Estimates for ideal, clean interfaces

P4/mmm TiAlN2(001) [rock salt (100)] on Fd-3m CoCr2O4(100) | surrogate r2SCAN+rVV10 (remark: this method failed a lab check: work of separation) | interface separation energy: 3.6 J/m2
R-3m RbLaO2(0001) on P42/mnm NiF2(110) | surrogate r2SCAN+rVV10 | interface separation energy: 0.3 J/m2
InSe(0001) [P63/mmc] on top of palmierite-type Ba3P2O8(0001) | surrogate r2SCAN+rVV10 | interface separation energy: 0.2 J/m2
P6222 TaGe2(10-11) on P42/mnm MoO2(100) | surrogate r2SCAN+rVV10 | interface separation energy: 1.4 J/m2
kagome CoSn(10-10) on top of hexagonal Ti(0001) | surrogate r2SCAN+rVV10 | interface separation energy: 4.2 J/m2
orthorhombic RuB2(110) on top of wurtzite CuI(10-10) | surrogate r2SCAN+rVV10 (remark: this method failed a lab check: work of separation) | interface separation energy: 1 J/m2
orthorhombic BaTiO3(100) on top of hexagonal GdInO3(10-10) | surrogate r2SCAN+rVV10 | interface separation energy: 1.9 J/m2
bcc Ta(100) on top of cubic Ta3Al2C(100) | surrogate r2SCAN+rVV10 | interface separation energy: 4.7 J/m2
γ′-Cu3Al(001) on top of tetragonal InBi(001) | surrogate r2SCAN+rVV10 | interface separation energy: 1.2 J/m2
bcc Mo(100) on top of orthorhombic BiInO3(110) | surrogate r2SCAN+rVV10 (remark: this method failed a lab check: work of separation) | interface separation energy: 2.3 J/m2
P21/m Nb2Se3(10-1) on Fm-3m NaCl(110) | surrogate r2SCAN+rVV10 (remark: this method failed a lab check: work of separation) | interface separation energy: 0.3 J/m2
Fm-3m LaS(100) on Fm-3m ZrC(100) | surrogate r2SCAN+rVV10 | interface separation energy: 1.2 J/m2
hexagonal Tm(0001) on top of body-centered tetragonal In(101) | surrogate r2SCAN+rVV10 | interface separation energy: 2.4 J/m2
tetragonal Sn(101) on top of γ-Sr2GeSe4(100) | surrogate r2SCAN+rVV10 (remark: this method failed a lab check: work of separation) | interface separation energy: 0.5 J/m2
Pm-3m YPt3(100) on I4/mmm Ba2ZnN2(110) | surrogate r2SCAN+rVV10 (remark: this method failed a lab check: work of separation) | interface separation energy: 1.8 J/m2
rock-salt InTe(100) on top of orthorhombic Cr3C2(101) | surrogate r2SCAN+rVV10 | interface separation energy: 1.9 J/m2
hexagonal NiSb(10-11) on top of orthorhombic Sr2In2O5(100) | surrogate r2SCAN+rVV10 (remark: this method failed a lab check: work of separation) | interface separation energy: 2 J/m2
A15 Nb3Au(100) on top of CsCl-type NdCd(110) | surrogate r2SCAN+rVV10 | interface separation energy: 2.8 J/m2
A15 Nb3Au(110) on top of CsCl-type NdZn(110) | surrogate r2SCAN+rVV10 | interface separation energy: 3.2 J/m2
Sr(111) bonded to VB(101) (CrB type) | surrogate r2SCAN+rVV10 (remark: this method has passed no lab check, and failed one on pairs that react) | work of interfacial separation per unit area: 2.1 J/m2
P42/mnm IrO2(110) on P42/nmc HgI2(001) | surrogate r2SCAN+rVV10 (remark: this method failed a lab check: work of separation) | interface separation energy: 0.8 J/m2
P4/mmm PdHg(101) on P-3m1 Nd2O3(01-11) | surrogate r2SCAN+rVV10 (remark: this method failed a lab check: work of separation) | interface separation energy: 0.9 J/m2
P63/mmc Sr(0001) on Cmcm ZrSi(010) | surrogate r2SCAN+rVV10 | interface separation energy: 1.7 J/m2
P63/mmc Co(0001) on Pm-3m TbMg(100) | surrogate r2SCAN+rVV10 | interface separation energy: 3.3 J/m2